Ti11.3Nb11Ta6.3Ba2.8O68.6 glass by ML-r2SCAN+rVV10 (remark: a learned potential made the glass) -> density 5.1 g/cm^3
tantalum-oxygen glass (28 at.% Ta and 72 at.% O, ρ = 2.321 g/cm³) by ML-r2SCAN+rVV10 (remark: a learned potential made the glass) -> formation energy per atom (E_form) -2.9 eV atom⁻¹
GeBi2Se4 (2L) by ML-r2SCAN+rVV10 (remark: this method failed a lab check) -> interlayer separation energy 0.30 J m⁻²
orthorhombic BaYCuSeS2 in Cmcm by ML-r2SCAN (remark: without LO-TO splitting) -> top zone-centre optical mode 279 1/cm
orthorhombic Mg10Fe5Ni4Ir6(312) slab in I222 by ML-r2SCAN -> surface energy γ 1.7 J m⁻²
Os3Nb on amorphous Al2O3 with 2 O/nm² between them by ML-r2SCAN (remark: a learned potential made the glass; this method failed a lab check) -> effective work function of the metal on the dielectric 4.6 eV
B17.8Si17Mg2.2O63 glass by ML-r2SCAN+rVV10 (remark: a learned potential made the glass) -> formation energy per atom (E_form) -2.8 eV atom⁻¹
tetragonal AlCu2BTe4 in I-42m by ML-GW (G0W0 from r2SCAN) -> estimated energy band gap 1.3 eV